BaCeF6 in Fm-3m by ML-DFT-r2SCAN → r2SCAN band gap before spin-orbit correction 3.6 eV
Ge10H8N2O4 in #4 by ML-DFT-r2SCAN → r2SCAN band gap before spin-orbit correction 2.2 eV
C10H12I8N2S in #15 by ML-DFT-r2SCAN → r2SCAN band gap before spin-orbit correction 1.2 eV
PbRb4O3 in #4 by ML-DFT-r2SCAN → r2SCAN band gap before spin-orbit correction 2.5 eV